Machine-learning estimates, not calculations

- hexagonal TaB2(10-12) grown on SiC(100) [F-43m]: ML-r2SCAN+rVV10 (remark: this method failed a lab check: work of separation) work per unit area to separate the interface into two free surfaces 4.9 J m⁻²